{"compound": "Bi(0001) on MoO2(010) (tugarinovite structure)", "method": "ML-r²SCAN+rVV10", "remark": "this method failed a lab check", "work of separation W_sep [J/m²]": 0.37}
{"compound": "amorphous Si88Ti7Sc5 oxynitride with 10% N", "method": "an ML model of a learned potential", "mass density ρm [g/cm3]": 2.38}
{"compound": "orthorhombic LiMn₂Al₂GaO₆", "space_group": "#72", "system": "temperature: 300", "method": "ML-r²SCAN", "isotopically pure average lattice thermal conductivity at 300 K (r2SCAN, BTE) [W/(m·K)]": 8.9}
{"compound": "ZnS₁₋ₓTeₓ (x = 0.4375)–ZnS₁₋ₓTeₓ (x = 0.5625) heterointerface, pseudomorphic on GaAs(001)", "method": "ML-HSE06 with spin–orbit coupling", "remark": "this method failed a lab check", "valence band discontinuity ΔEv (positive if higher in the first layer) [eV]": -0.18}